Neural-network predictions for possibly hypothetical materials (not calculations):

| Compound | Symmetry | Case | Functional | Result |
|---|---|---|---|---|
| orthorhombic In2Mo3O12 | - | at 300 K | ML-r²SCAN+U | heat-capacity-weighted relative anharmonic linewidth (% of phonon frequency) 4.57 |
| HfPO3N | P4_1 | Al_i center | ML-r²SCAN, against HSE06's band edges | ionization energy of the deepest defect level, measured from the nearer band edge 1.96 eV |